Properties predicted by machine learning for materials that may not exist (not simulated directly).

ML-r2SCAN+rVV10 run on Si13H14B3PO3 (P2_1) finished: effective mass of a hole (m*_h) = 2.39 m_0
ML-r²SCAN run on Ga4Sr8Ge3AsN4 (C2/c), (1 1 -3)-oriented surface finished: electron work function = 2.95 eV
ML-r2SCAN+rVV10 run on Sb(0001)/Pd-terminated PdCoO2(0001) (delafossite type) interface (remark: this method failed a lab check) finished: ideal work of separation = 2.73 J/m2
ML-r²SCAN run on LiYZnF6 (P312) finished: predicted energy band gap = 6.61 eV
ML-r2SCAN+rVV10 run on SnAs2O6F2 (P-3) finished: shear modulus G = 26.7 GPa
ML-r2SCAN with HSE06 band edges run on ZnSe(001)–TiIr3 interface (remark: this method failed a lab check) finished: n-type Schottky barrier height = 1.34 eV
ML-HSE06 run on Na2RuO3 (C2/c) finished: predicted energy band gap = 2.03 eV
ML-HSE06 run on Cd3SiAg6Sn2Se12 (I-42m), Tm on Cd's site (remark: further charges may be stable; 4f levels left out) finished: ε(+1/0) − E_v = 0.94 eV
ML-r2SCAN with HSE06 band edges run on Si(111)–LaB6 interface, with segregated Ga (remark: this method failed a lab check) finished: n-type Schottky barrier height = 0.60 eV
ML-r2SCAN+U+rVV10 run on Ti2InF8 (Immm) finished: formation energy = -3.32 eV per atom
ML-r²SCAN run on Ag4Ni6Fe15Zr3 (P-31m) finished: intraband plasma frequency = 3.13 eV
ML-r2SCAN+rVV10 run on KLuS2 (R-3m), at 300 K finished: phonon thermal conductivity of the isotopically pure crystal = 5.8 W m-1 K-1
ML-r²SCAN run on ordered Zr0.75Ti0.25O2 (I-42m) (remark: without LO-TO splitting) finished: maximum zone-center phonon frequency (no LO-TO splitting) = 752 cm-1
ML-r2SCAN+rVV10 run on InKCl4 (I4_1/a), (1 0 1)-oriented surface finished: specific surface energy = 0.21 J/m2
ML-r²SCAN run on largely disordered CuTi on amorphous HfO2 (remark: a learned potential made the glass; this method failed a lab check) finished: effective workfunction Φ_eff = 3.71 eV
ML-r2SCAN+rVV10 with HSE06 band edges run on NiAl(110) on CaMoO4(001) (scheelite structure) finished: n-type Schottky barrier height = 0.53 eV
ML-r²SCAN run on amorphous 50.4In2O3-25.6GeO2-24.1SnO2 (mol%) (remark: a learned potential made the glass) finished: dielectric constant κ (static) = 14.8
ML-r²SCAN run on Ru3Os–SiO2 interface (remark: a learned potential made the glass; this method failed a lab check) finished: effective workfunction Φ_eff = 4.41 eV
ML-r2SCAN on a learned potential's paths run on SnMg3O (Pm-3m), magnesium diffusing interstitially, ion charge: 2, path: the easiest finished: migration energy ΔE_m = 0.20 eV
ML-HSE06 run on NaCuSe3 (Pnma) finished: predicted energy band gap = 1.02 eV
ML-r2SCAN+rVV10 run on amorphous 40.8ZrO2-19.1La2O3-27.6TiO2-12.5Al2O3 (mol%) (remark: a learned potential made the glass) finished: Young's modulus = 111 GPa
ML-r2SCAN with HSE06 band edges run on TiB2 on AlP(001) (remark: this method failed a lab check) finished: n-type Schottky barrier height = 0.56 eV
ML-r2SCAN+rVV10 run on CuBiSe3 (Pnna), (0 0 1)-oriented surface finished: specific surface energy = 0.30 J/m2
ML-r²SCAN run on NiZr3Si3 (P4mm) finished: predicted energy band gap = 0.00 eV